Estimates for ideal, clean interfaces

Q: What does ML-r2SCAN+rVV10 give for β-Ta<sub>2</sub>N(10-10) on monoclinic ScNbO<sub>4</sub>(010) (remark: this method failed a lab check: work of separation)?
A: The work of separation is 2.71 J/m².

Q: What does ML-r2SCAN+rVV10 give for tetragonal MoO<sub>2</sub>(101) on chalcopyrite CaGeN<sub>2</sub>(100) (remark: this method failed a lab check: work of separation)?
A: The work of separation is 2.48 J/m².

Q: What does ML-r2SCAN+rVV10 give for cubic ScSb(100) on hexagonal CdS(10-10) (remark: this method failed a lab check: work of separation)?
A: The work of separation is 0.66 J/m².

Q: What does ML-r2SCAN+rVV10 give for CsCl-type ErMg(100) on zinc-blende BN(110) (remark: this method failed a lab check: work of separation)?
A: The work of separation is 2.36 J/m².

Task: estimate the ML-r2SCAN+rVV10 result for rhombohedral MgTiO<sub>3</sub>(10-14) on cubic SrF<sub>2</sub>(111).
Answer: work of separation 0.97 J/m²

Task: estimate the ML-r2SCAN+rVV10 result for orthorhombic Fe<sub>3</sub>C(110) on tetragonal CoSn<sub>2</sub>(110).
Answer: work of separation 2.85 J/m²

Q: What does ML-r2SCAN+rVV10 give for Pm-3m TmTl(111) on Pnnm PtGe2(101)?
A: The work of separation is 2.5 J/m².

Task: estimate the ML-r2SCAN+rVV10 result for cubic VH<sub>2</sub>(110) on hexagonal C(0001).
Answer: work of separation 0.68 J/m²

Q: What does ML-r2SCAN+rVV10 give for tetragonal Nb<sub>3</sub>B<sub>2</sub>(111) on inverse perovskite Ti<sub>3</sub>InN(110)?
A: The work of separation is 4.69 J/m².

Q: What does ML-r2SCAN+rVV10 give for hexagonal ZrB<sub>2</sub>(11-20) on cubic Ca(100)?
A: The work of separation is 2.35 J/m².

Task: estimate the ML-r2SCAN+rVV10 result for orthorhombic ThS<sub>2</sub>(100) on cubic PbS(100).
Answer: work of separation 0.3 J/m²

Task: estimate the ML-r2SCAN+rVV10 result for cubic TaC(100) on tetragonal Ca<sub>4</sub>As<sub>2</sub>O(001) (remark: this method failed a lab check: work of separation).
Answer: work of separation 0.85 J/m²

Q: What does ML-r2SCAN+rVV10 give for I4/mmm La2BiO2(101) on Fm-3m CaF2(110) (remark: this method failed a lab check: work of separation)?
A: The work of separation is 0.97 J/m².

Q: What does ML-r2SCAN+rVV10 give for CsCl-type ErMg(110) on hexagonal TaSi<sub>2</sub>(10-10)?
A: The work of separation is 3.15 J/m².

Q: What does ML-r2SCAN+rVV10 give for monoclinic CuAl(001) on tetragonal YB<sub>4</sub>(100)?
A: The work of separation is 2.58 J/m².

Q: What does ML-r2SCAN+rVV10 give for delafossite PtCoO<sub>2</sub>(01-12) on half-Heusler ZrCoBi(110) (remark: this method failed a lab check: work of separation)?
A: The work of separation is 2.91 J/m².

Task: estimate the ML-r2SCAN+rVV10 result for Im-3m Ir3Ge7(110) on Pnma LaYO3(001) (remark: this method failed a lab check: work of separation).
Answer: work of separation 1.77 J/m²

Q: What does ML-r2SCAN+rVV10 give for hexagonal LiPd(10-10) on cubic Rb<sub>2</sub>SnCl<sub>6</sub>(110) (remark: this method failed a lab check: work of separation)?
A: The work of separation is 1.26 J/m².

Q: What does ML-r2SCAN+rVV10 give for cubic YN(100) on cubic antiperovskite Sr<sub>3</sub>BiN(100)?
A: The work of separation is 0.7 J/m².

Q: What does ML-r2SCAN+rVV10 give for orthorhombic PtGe<sub>2</sub>(101) on B32 LiGa(110)?
A: The work of separation is 1.79 J/m².

Q: What does ML-r2SCAN+rVV10 give for cubic YPt<sub>3</sub>(110) on cubic LaB<sub>6</sub>(111)?
A: The work of separation is 3.05 J/m².

Task: estimate the ML-r2SCAN+rVV10 result for inverse perovskite Ti<sub>3</sub>InN(100) on cubic Ti<sub>2</sub>C(110).
Answer: work of separation 3.85 J/m²

Q: What does ML-r2SCAN+rVV10 give for cubic Ba<sub>3</sub>SnO(111) on wurtzite-kesterite Ag<sub>2</sub>ZnSiS<sub>4</sub>(010) (remark: this method failed a lab check: work of separation)?
A: The work of separation is 1.43 J/m².

Q: What does ML-r2SCAN+rVV10 give for trigonal SrMg<sub>2</sub>As<sub>2</sub>(0001) on tetragonal MgH<sub>2</sub>(100)?
A: The work of separation is 0.55 J/m².